Estimated by a model fitted to DFT

At the ML-r²SCAN+rVV10 level, the hexagonal Be (0001)/cuprite Cu₂O (111) interface (remark: this method failed a lab check: work of separation) shows a work per unit area to separate the interface into two free surfaces of 2.9 J m-2.